# Surrogate-model predictions for real and hypothetical materials

Calculations on cubic Ge(111) contacted by cubic YPd3(111) with ML-r2SCAN+rVV10 with HSE06 band edges (remark: this method failed a lab check) yield a Schottky barrier to the conduction band of 0.69 eV. With ML-r2SCAN+rVV10 with HSE06 band edges, we obtain for the Pt3Sn(111)/SnO2(101) interface a Schottky barrier to the conduction band of 0.33 eV. Calculations on substitutional Np on the Nb site in NbSe2Br2 (P-1) with an ML model of the study of a defect (r2SCAN+rVV10, against HSE06's band edges) (remark: further charges may be stable) yield a defect formation energy at mid-gap under the most favorable growth conditions of 0.84 eV. With ML-r2SCAN+rVV10, without spin-orbit coupling, averaged at 300 K, over all directions, we obtain for Ca4Bi6O13 (Amm2) a mean hole effective mass mh* of 1.72 m_0. With ML-DFT-r2SCAN, we obtain for Li24Sb7AsSe32(010) (Cm) a surface formation energy of 0.27 J m⁻². Calculations on ordered Sn0.5Si0.5Se2(001) (P-42c) (from the bulk band edges) with ML-DFT-HSE06 yield a VBM depth below vacuum of 6.14 eV. With ML-HSE06 on a learned potential's paths, we obtain for vacancy-mediated Rb self-diffusion in Rb2UO4 (I4/mmm) (ion charge: 1, path: the easiest) a migration energy ΔEm of 0.89 eV. With ML-DFT-HSE06, we obtain for MgCrP4O12 (C2/c) a high-frequency dielectric constant ε∞ of 2.47.